Output of a DFT surrogate for materials that may not exist (not first-principles results)

Formula  Space group  Case  Theory  Remark  Trap level E$_t$ − E$_v$ (+/0) [eV]
Cd$_2$ZnSe$_3$  Imm2, No. 44  $\mathrm{In_{Cd}}$  ML-HSE06  further charges may be stable  1.7
MoTe$_2$  P$\bar{6}$m2, No. 187  $\mathrm{Nb_{Mo}}$  ML-r²SCAN+rVV10 with HSE06 band edges  further charges may be stable  0.0
Ag$_2$HgSnSe$_4$  I$\bar{4}$2m, No. 121  $\mathrm{Sr_{Hg}}$  ML-HSE06  further charges may be stable  0.0
Mn$_2$SO  R3m, No. 160  $\mathrm{O_{Mn}}$  ML-r²SCAN+rVV10 with HSE06 band edges  further charges may be stable  0.6
ThHfO$_4$  P2$_1$/c, No. 14  $\mathrm{F_{O}}$  ML-HSE06  further charges may be stable  5.5
InGaO$_3$  P6$_3$/mmc, No. 194  $\mathrm{I_{O}}$  ML-HSE06  further charges may be stable  3.2
Cs$_2$PdBi$_2$  Cmcm, No. 63  $\mathrm{Ba_{Cs}}$  ML-HSE06  further charges may be stable  1.1
C54 RuAl$_2$  -  $\mathrm{H_{i}}$  ML-HSE06  further charges may be stable  0.5
Sr$_6$Ga$_5$O$_{15}$  C2, No. 5  $\mathrm{H_{i}}$  ML-HSE06  further charges may be stable  2.4
Ca$_4$Nb$_2$O$_9$  P$\bar{3}$c1, No. 165  $\mathrm{O_{i}}$  ML-r²SCAN with HSE06 band edges  further charges may be stable  1.0
HgS  P3m1  interstitial Hg  ML-DD-RSH-CAM  further charges may be stable  0.9
CsTmS$_2$  R$\bar{3}$m, No. 166  $\mathrm{Cl_{S}}$  ML-HSE06  further charges may be stable; 4f levels left out  3.0